Predictions of a model fitted to DFT for real and hypothetical materials (not calculations).

At the ML-DFT-r2SCAN level, a-HfO2 covered by crystalline Zr3Tl, with 4.5 interfacial O atoms per nm² (remark: a learned potential made the glass) shows a unrelaxed work of separation of 3.6 J/m².
At the ML-DFT-r2SCAN level, a-HfO2 covered by Ta3Mg (remark: a learned potential made the glass) shows a unrelaxed work of separation of 2.4 J/m².
According to ML-DFT-r2SCAN, a-ZrO2 covered by crystalline Pt3Ru (remark: a learned potential made the glass) has a unrelaxed work of separation of 1.5 J/m².
At the ML-DFT-r2SCAN level, a-HfO2 covered by Mo3La (remark: a learned potential made the glass) shows a unrelaxed work of separation of 2.7 J/m².
At the ML-DFT-r2SCAN level, a-HfSiO4 covered by W3Ni (remark: a learned potential made the glass) shows a unrelaxed work of separation of 1.6 J/m².
At the ML-DFT-r2SCAN level, a-ZrO2 covered by Co3Nb, with 7 interfacial O atoms per nm² (remark: a learned potential made the glass) shows a unrelaxed work of separation of 3.1 J/m².
According to ML-DFT-r2SCAN, Ga3Zr on amorphous Al2O3 with 7 O/nm² between them (remark: a learned potential made the glass) has a unrelaxed work of separation of 2.7 J/m².
At the ML-DFT-r2SCAN level, Cu3Ru on amorphous SiO2 (remark: a learned potential made the glass) shows a unrelaxed work of separation of 0.5 J/m².